Surrogate-model predictions

ML-estimated r²SCAN+rVV10 gives Cc Cu2GeS3(010) on Cmc21 BaMgF4(010) a work of separation W_sep of 0.27 J/m^2.
ML-estimated r²SCAN+rVV10 gives C2/m Ni3Sn4(20-1) on I4/mmm In(101) a work of separation W_sep of 1.74 J/m^2.
ML-estimated r²SCAN+rVV10 gives P3̄m1 BaMg₂As₂(0001) with a F4̄3m ZnS(100) overlayer a work of separation W_sep of 1.13 J/m^2.
ML-estimated r²SCAN+rVV10 gives P6₃/mcm Ta₅N₆(0001) with an I4/mcm Zr₂Ni(110) overlayer a work of separation W_sep of 4.8 J/m^2.
ML-estimated r²SCAN+rVV10 gives R3̄m RbHoSe₂(101̄4) with a R3̄c AlF₃(0001) overlayer a work of separation W_sep of 0.57 J/m^2.
ML-estimated r²SCAN+rVV10 gives Pm3̄m ScAl₃(111) with a P6₃mc MoN(112̄0) overlayer a work of separation W_sep of 3.56 J/m^2.
ML-estimated r²SCAN+rVV10 gives Fm-3m PtIn2(111) on Pm-3m Ba3SnO(111) a work of separation W_sep of 1.58 J/m^2.
ML-estimated r²SCAN+rVV10 predicts that P3̄m1 CaCd₂Sb₂(0001) with a Pm3̄m HoHg(111) overlayer (remark: this method failed a lab check: work of separation) has a work of separation W_sep of 1.74 J/m^2.